In place of calculations or measurements, all entries below give a machine-learned model's estimate of what the named method would yield. Some random noise has been added.

Q: What is the ML-estimated HSE06 E_bind (neutral defects, positive if bound) for the (Cr_Si + Co_i) complex in Si? A: 1.7 eV.
Using ML-estimated r2SCAN, we find that the interface segregation energy for an interface between Ir<sub>2</sub>Si and SiGe(110) containing the Mg_Si substitutional defect (remark: an idealized interface) is -2.4 eV.
The ML-estimated HSE06 result for the total complex binding energy (summed formation energies of the neutral constituents minus that of the neutral cluster) of a vacancy decorated with two As and one C on adjacent substitutional sites in diamond cubic Si (Fd-3m) is about 3.9 eV.
Note that the ML-estimated r2SCAN interfacial dopant segregation energy for an interstitial Al atom sitting between the Hf<sub>2</sub>Si film and the Ge(001) surface (remark: an idealized interface) is about -2.98 eV.
Based on ML-estimated r2SCAN, the interface segregation energy for interstitial Mn in the interfacial region of HfZn<sub>2</sub>/Si(001) (remark: an idealized interface) is estimated at -2.3 eV.
